# Machine-learning estimates for known or invented materials

- tetragonal HfNi₂Ge₂ (space group #129): ML-DFT (r2SCAN) mass per unit volume 10 g cm⁻³
- BiCdSbO (space group P4/nmm): ML-DFT (r2SCAN) mass per unit volume 8.1 g cm⁻³
- trigonal MgCd₃Sb₈Si₂Br₁₆ (space group #156): ML-rev-vdW-DF2 mass per unit volume 4.4 g cm⁻³
- orthorhombic LiAuTiAl (space group #47): ML-DFT (r2SCAN) mass per unit volume 7.6 g cm⁻³